Within ML-HSE06 hybrid DFT, Nb replacing Zr in calcium zirconate (CaZrO3) (space group Pnma) (remark: further charges may be stable) is found to have an acceptor level (0/1−) above Ev of 4.9 eV.
Li on Mg's site in KMgF3 (space group Pm-3m) was studied in ML-HSE06 hybrid DFT (remark: further charges may be stable), where its acceptor level (0/1−) above Ev equals 1.2 eV.
Within ML-HSE06 hybrid DFT, an O interstitial in Ga2O7Si2 (space group C2/c) (remark: further charges may be stable) is found to have an acceptor level (0/1−) above Ev of 3.2 eV.
Sn replacing As in AsSr (space group P-62m) was studied in ML-r²SCAN+rVV10 with HSE06 band edges (remark: further charges may be stable), where its acceptor level (0/1−) above Ev equals 0.5 eV.